Machine-learning estimates, not calculations

{"compound": "Nb (110)/rhombohedral InSe (0001)", "method": "surrogate r²SCAN+rVV10", "remark": "this method failed a lab check: work of separation", "work of separation [J/m²]": 1.97}
{"compound": "RuP2 (101)/LaOS (201)", "method": "surrogate r²SCAN+rVV10", "work of separation [J/m²]": 1.22}
{"compound": "CuAu (110)/Mg3NF3 (100)", "method": "surrogate r²SCAN+rVV10", "remark": "this method failed a lab check: work of separation", "work of separation [J/m²]": 1.15}
{"compound": "zinc-blende BN (100)/ZrSe3 (001)", "method": "surrogate r²SCAN+rVV10", "work of separation [J/m²]": 0.47}
{"compound": "AlN (10-10)/Mg4Nb2O9 (0001)", "method": "surrogate r²SCAN+rVV10", "work of separation [J/m²]": 2.12}
{"compound": "Tm (10-11)/ThNiSn (110)", "method": "surrogate r²SCAN+rVV10", "remark": "this method failed a lab check: work of separation", "work of separation [J/m²]": 2.43}
{"compound": "Pm-3n Mo3Ge(100) on P4/mmm TiAl(001)", "method": "surrogate r²SCAN+rVV10", "work of separation [J/m²]": 4.61}
{"compound": "Cu2CdGeTe4 (110)/Li2CeP2 (0001)", "method": "surrogate r²SCAN+rVV10", "work of separation [J/m²]": 0.62}
{"compound": "Ag (110)/MnTe (10-10)", "method": "surrogate r²SCAN+rVV10", "remark": "this method failed a lab check: work of separation", "work of separation [J/m²]": 0.92}
{"compound": "Pm-3m TiTc(100) on P63/mmc MoTe2(0001)", "method": "surrogate r²SCAN+rVV10", "remark": "this method failed a lab check: work of separation", "work of separation [J/m²]": 1.63}
{"compound": "Fm-3m Co2FeAl(100) on Imm2 Cu2GeTe3(010)", "method": "surrogate r²SCAN+rVV10", "work of separation [J/m²]": 2.19}
{"compound": "Mo3B2 (100)/Cu2CdSnTe4 (001)", "method": "surrogate r²SCAN+rVV10", "remark": "this method failed a lab check: work of separation", "work of separation [J/m²]": 2.52}
{"compound": "ScSb (100)/Ge3N4 (10-10)", "method": "surrogate r²SCAN+rVV10", "remark": "this method failed a lab check: work of separation", "work of separation [J/m²]": 2.14}
{"compound": "ScRh3 (110)/ZrOS (110)", "method": "surrogate r²SCAN+rVV10", "remark": "this method failed a lab check: work of separation", "work of separation [J/m²]": 2.37}
{"compound": "Ti-ended CaTiO3 (010) covered by CuZn (110)", "method": "surrogate r²SCAN+rVV10", "remark": "this method failed a lab check: a work of adhesion's change between two substrates", "work of separation [J/m²]": 0.91}
{"compound": "Al-ended Ti2AlN (0001) covered by Au (111)", "method": "surrogate r²SCAN+rVV10", "remark": "this method has passed no lab check, and failed one on pairs that react", "work of separation [J/m²]": 3.28}
{"compound": "CaTi2O4 (010)/Ta (110)", "method": "surrogate r²SCAN+rVV10", "work of separation [J/m²]": 3.02}
{"compound": "Ta2N (11-2-1)/NbGa3 (101)", "method": "surrogate r²SCAN+rVV10", "work of separation [J/m²]": 3.66}
{"compound": "KCl (001) covered by CoAl (110)", "method": "surrogate r²SCAN+rVV10", "remark": "this method failed a lab check: a work of adhesion's change between two substrates", "work of separation [J/m²]": 0.35}
{"compound": "Nb3Sn (110)/cubic La (110)", "method": "surrogate r²SCAN+rVV10", "work of separation [J/m²]": 3.01}
{"compound": "NbO (100)/TiAl3 (001)", "method": "surrogate r²SCAN+rVV10", "work of separation [J/m²]": 3.7}
{"compound": "Cmcm Sr3Sn2O7(100) on Ibam SiSe2(110)", "method": "surrogate r²SCAN+rVV10", "work of separation [J/m²]": 0.27}
{"compound": "RbHoSe2 (10-14)/BaTe3 (100)", "method": "surrogate r²SCAN+rVV10", "work of separation [J/m²]": 0.4}
{"compound": "Pt2Si (112)/Ti5Se4 (100)", "method": "surrogate r²SCAN+rVV10", "work of separation [J/m²]": 1.21}